Estimates for ideal, clean interfaces

Task: estimate the estimated r2SCAN+rVV10 result for In (101) on BaSiF₆ (112̄0) (remark: this method failed a lab check: work of separation).
Answer: separation work 0.25 J/m²

Q: What does estimated r2SCAN+rVV10 give for R-3m Ti5Al2C3(0001) on I41md NbP(103)?
A: The separation work is 4.26 J/m².

Task: estimate the estimated r2SCAN+rVV10 result for AuSn (0001) on rhombohedral Ga₂O₃ (011̄2) (remark: this method failed a lab check: work of separation).
Answer: separation work 0.93 J/m²

Task: estimate the estimated r2SCAN+rVV10 result for BaSrTi₂O₆ (110) [perovskite (100)] on Cu₂ZnGeSe₄ (001).
Answer: separation work 0.92 J/m²